{"compound": "Bi5 N9 Ni2 Zn2", "space_group": "Immm", "system": "(019) surface plane", "method": "ML-r2SCAN+rVV10", "work function φ [eV]": 4.28}
{"compound": "Ba3Tc2O9", "space_group": "R-3m", "method": "ML-DFT (r2SCAN)", "plasma frequency [eV]": 0.76}
{"compound": "Ga2 Hf1 S12 Th2 Zn1", "space_group": "Cc", "method": "ML-r2SCAN+rVV10", "hole mass [m_0]": 2.29}
{"compound": "HfTiLaAlOx glass (Hf:Ti:La:Al = 59:15:15:11)", "method": "ML-r2SCAN+rVV10", "remark": "a learned potential made the glass", "per-atom formation energy [eV/atom]": -3.65}
{"compound": "Co2 Fe1", "space_group": "I4/mmm", "system": "(001) surface plane", "method": "ML-RPBE", "RPBE-calculated chlorine adsorption energy ΔE_Cl* [eV]": -1.41}
{"compound": "Ta-Si-O-N glass (cation ratio Ta:Si = 54:46, N/(N+O) = 0.36)", "method": "an ML model of a learned potential", "ρ [g cm⁻³]": 5.52}
{"compound": "skutterudite cobalt triphosphide", "system": "Sb(P), growth conditions most conducive to defect formation", "method": "ML-r2SCAN with HSE06 band edges", "remark": "further charges may be stable", "energy of defect formation with the Fermi level at the gap centre [eV]": 0.83}
{"compound": "MgW3N4", "space_group": "I4/mmm", "system": "(100) surface", "method": "ML-DFT (r2SCAN)", "E_ad of H using r²SCAN [eV]": -0.67}
{"compound": "monolayer HfSe2 on Ta2Se", "method": "ML-r2SCAN+rVV10", "unrelaxed W_sep [J/m2]": 0.38}
{"compound": "Ca4 Mg3 O7", "space_group": "Immm", "system": "(011) surface plane, from the bulk band edges", "method": "ML-DFT (r2SCAN)", "ionization energy [eV]": 4.38}
{"compound": "Ca1 O8 S2 Sn1", "space_group": "P-3m1", "method": "ML-hybrid DFT (HSE06)", "predicted band gap [eV]": 4.90}
{"compound": "PtCoO2/Si(111) metal-semiconductor junction", "method": "ML-DFT (r2SCAN)", "areal energy density of the interface [J/m2]": -5.04}
{"compound": "Co–W–B glass (48 at.% Co, 5 at.% W and 47 at.% B)", "method": "ML-DFT (r2SCAN)", "remark": "a learned potential made the glass; the modulus is about 15% above a fully relaxed glass's", "E [GPa]": 236}
{"compound": "TiN(001) on NiGe(011) (MnP structure)", "method": "ML-r2SCAN+rVV10", "remark": "this method failed a lab check", "work of separation [J/m2]": 1.39}
{"compound": "SiTaOx glass (Si:Ta = 63:37)", "method": "an ML model of a learned potential", "ρ [g cm⁻³]": 3.95}
{"compound": "barium metaniobate (BaNb2O6)", "space_group": "P-31m", "method": "ML-r2SCANh", "static dielectric constant": 20.6}
{"compound": "amorphous B0.8Ta0.2O1.7 on monolayer MoSe2", "method": "ML-r2SCAN with hybrid band edges", "remark": "a learned potential made the glass; this method failed a lab check", "conduction band offset of B0.8Ta0.2O1.7 with respect to MoSe2 [eV]": 1.50}
{"compound": "Ca2 Ir2 Zn3", "space_group": "C2/m", "method": "ML-DFT (r2SCAN)", "G-modulus [GPa]": 33.8}
{"compound": "amorphous Ti0.6Pr0.4O1.8 on a 1L WS2 substrate", "method": "ML-r2SCAN with hybrid band edges", "remark": "a learned potential made the glass; this method failed a lab check; 4f levels left out", "conduction band offset of Ti0.6Pr0.4O1.8 with respect to WS2 [eV]": 1.69}
{"compound": "Al2 Au4 O11 Zn2", "space_group": "C2/c", "system": "Zn(Al)", "method": "ML-DD-RSH-CAM", "remark": "further charges may be stable", "acceptor ionization energy (0/1−) [eV]": 1.30}
{"compound": "Sb–P–Te glass (11 at.% Sb, 25 at.% P and 64 at.% Te)", "method": "ML-DFT (r2SCAN)", "remark": "a learned potential made the glass", "static k value": 34.3}
{"compound": "Fe13 Si2", "space_group": "P-1", "system": "(001) surface plane", "method": "ML-DFT (r2SCAN)", "γ_surf [J/m2]": 2.39}
{"compound": "La12VIr3PdSe13", "space_group": "P1", "method": "ML-r2SCAN+rVV10", "predicted band gap [eV]": 0.18}
{"compound": "film of ZrY on amorphous HfO2", "method": "ML-DFT (r2SCAN)", "remark": "a learned potential made the glass", "rigid work of separation [J/m2]": 3.66}